Output of a DFT surrogate for real and hypothetical materials (not calculations):

At the ML-r2SCAN meta-GGA level, Co2Tl6Mg in P42/mnm shows a ΔHf of 0.17 eV per atom.
At the ML-r²SCAN with HSE06 band edges level, the SnP3/4H-SiC(0001) metal-semiconductor junction (remark: this method failed a lab check) shows an Ec − EF at the interface of 0.63 eV.
At the ML-r2SCAN meta-GGA level, Ti2In3Sb in I-4m2 shows a bulk modulus B0 of 84 GPa.
At the ML-r²SCAN with HSE06's shift level, amorphous Ba65Si17Fe14Ti4 oxide (remark: a learned potential made the glass; this method failed a lab check) shows an estimated Tauc band gap of 4.34 eV.
According to ML-r2SCAN meta-GGA, Zr0.57Al0.25Ir0.13Si0.05 amorphous alloy (remark: a learned potential made the glass) has a formation energy per atom (E_form) of -0.46 eV per atom.
According to ML-r²SCAN+rVV10 with HSE06 band edges, P-62m CaAgP(10-10) on F-43m BN(110) has a valence-band offset (CaAgP minus BN) of 3.45 eV.
At the ML-r2SCAN meta-GGA level, orthorhombic B7 Ga1 Ti4 in Cmcm shows a bulk modulus B0 of 227 GPa.
At the ML-r²SCAN with hybrid band edges level, an amorphous GeO gate dielectric on Si (remark: a learned potential made the glass; this method failed a lab check) shows a conduction-band offset (GeO minus Si) of 1.15 eV.